Surrogate-model predictions

Formula	Method	Remark	Work per unit area to separate the interface into two free surfaces [J m⁻²]
Co(0001) [P63/mmc]/Ba3In2O6(001) [I4/mmm]	surrogate r2SCAN+rVV10	this method failed a lab check: work of separation	0.9
YAg(100) [Pm-3m]/YSi(010) [Cmcm]	surrogate r2SCAN+rVV10	-	1.81